Calculated results with some random noise added

Within approximate HSE06, a B atom occupying a N site paired with a Be atom occupying a B site in bulk hexagonal BN is found to have a transition level for -1/-2 relative to the VBM of 4.47 eV.

One Sr atom in place of a host Zr atom and the F-on-O substitution on neighbouring sites in monoclinic ZrO2 was studied in approximate HSE06 (remark: the host may rearrange around F_O–Sr_Zr(+2); the host may rearrange around F_O–Sr_Zr(+1)), where its transition level above valence band (+2/+1) equals 0.65 eV.

The F_O-Mg_Al pair in theta-Al2O3 was studied in approximate HSE06, where its transition level for +1/0 relative to the VBM equals 0.17 eV.

The Mg_Hf-Li_i complex in monoclinic HfO2 was studied in approximate HSE06 (remark: at or just beyond a band edge in HSE06), where its transition level above valence band (-1/-2) equals 5.32 eV.